# Surrogate-model predictions for known or invented materials (not calculations)

With ML-r2SCAN, we obtain for a neutral silicon vacancy (VSi) in cubic Sc3SiC in Pm-3m, no. 221 (μ_Si at the Si-rich limit) a defect formation energy of 3.98 eV.
With ML-r2SCAN, we obtain for a neutral phosphorus vacancy (VP) in hexagonal NbZnP in P-62m, no. 189 (μ_P at the P-rich limit) a defect formation energy of 2.27 eV.
Calculations on a neutral oxygen vacancy (VO) in monoclinic Ta2W2O11 in C2/c, no. 15 (μ_O at the O-rich limit) with ML-r2SCANh yield a defect formation energy of 4.50 eV.
With ML-r2SCAN, we obtain for a neutral oxygen vacancy (VO) in monoclinic LuYO2(O2) in P2_1/m, no. 11 (μ_O at the O-rich limit) a defect formation energy of 1.40 eV.
With ML-r2SCAN+rVV10, we obtain for a neutral sulfur vacancy (VS) in trigonal Sr9Cd6Ni2As11S2 in P-3m1, no. 164 (μ_S at the S-rich limit) a defect formation energy of 5.01 eV.
With ML-r2SCAN, we obtain for a neutral antimony vacancy (VSb) in orthorhombic SrYNiSb2Rh in Pnma, no. 62 (μ_Sb at the Sb-rich limit) a defect formation energy of 3.22 eV.
With ML-r2SCAN, we obtain for a neutral tin vacancy (VSn) in orthorhombic NaSnB6 in Cmce, no. 64 (μ_Sn at the Sn-rich limit) a defect formation energy of 3.00 eV.
Calculations on a neutral silicon vacancy (VSi) in tetragonal NiPdSi in P4/nmm, no. 129 (μ_Si at the Si-rich limit) with ML-r2SCAN yield a defect formation energy of 2.74 eV.
With ML-r2SCAN, we obtain for a neutral sulfur vacancy (VS) in tetragonal Li2BaSiS4 in I-42m, no. 121 (μ_S at the S-rich limit) a defect formation energy of 3.48 eV.
With ML-r2SCAN, we obtain for a neutral zirconium vacancy (VZr) in hexagonal ZrPtSi in P-62c, no. 190 (μ_Zr at the Zr-rich limit) a defect formation energy of 3.91 eV.
With ML-r2SCAN, we obtain for a neutral aluminum vacancy (VAl) in hexagonal W2AlC in P6_3/mmc, no. 194 (μ_Al at the Al-rich limit) a defect formation energy of 1.33 eV.
Calculations on a neutral oxygen vacancy (VO) in orthorhombic Au3AlO4 in Cccm, no. 66 (μ_O at the O-rich limit) with ML-r2SCAN yield a defect formation energy of 2.48 eV.
With ML-r2SCAN+rVV10, we obtain for a neutral sulfur vacancy (VS) in trigonal Ca9Sb2S6 in P-31m, no. 162 (μ_S at the S-rich limit) a defect formation energy of 5.19 eV.
With ML-r2SCAN, we obtain for a neutral Cu vacancy in Lu2AgCu in Fm-3m (Cu-rich) a defect formation energy of 0.98 eV.
Calculations on a neutral sulfur vacancy (VS) in monoclinic AlCr2S4 in C2/m, no. 12 (μ_S at the S-rich limit) with ML-r2SCAN yield a defect formation energy of 2.95 eV.
Calculations on a neutral indium vacancy (VIn) in rhombohedral Ca5In2 in R-3m, no. 166 (μ_In at the In-rich limit) with ML-r2SCAN yield a defect formation energy of 2.48 eV.
With ML-r2SCAN, we obtain for a neutral yttrium vacancy (VY) in tetragonal Y4MgPd5 in P4/mmm, no. 123 (μ_Y at the Y-rich limit) a defect formation energy of 2.34 eV.
Calculations on a neutral cobalt vacancy (VCo) in orthorhombic Hg3Co2O7 in Cmc2_1, no. 36 (μ_Co at the Co-rich limit) with ML-r2SCAN+U yield a defect formation energy of 5.21 eV.
Calculations on a neutral Se vacancy in ThMn6Se3S5 in R3 (Se-rich) with ML-r2SCAN+rVV10 yield a defect formation energy of 3.88 eV.
Calculations on a neutral indium vacancy (VIn) in rhombohedral InSnS in R-3m, no. 166 (μ_In at the In-rich limit) with ML-r2SCAN+rVV10 yield a defect formation energy of 1.46 eV.
Calculations on a neutral V vacancy in V5Se4O4 in P3m1 (V-rich) with ML-r2SCAN yield a defect formation energy of 3.24 eV.
Calculations on a neutral Ga vacancy in Au6Ga2Ge in C2/m (Ga-rich) with ML-r2SCAN yield a defect formation energy of 0.61 eV.
Calculations on a neutral palladium vacancy (VPd) in orthorhombic Sr5La2Pd17 in Cmm2, no. 35 (μ_Pd at the Pd-rich limit) with ML-r2SCAN yield a defect formation energy of 0.41 eV.
Calculations on a neutral tellurium vacancy (VTe) in rhombohedral RbBiTe2 in R-3m, no. 166 (μ_Te at the Te-rich limit) with ML-r2SCAN+rVV10 yield a defect formation energy of 2.34 eV.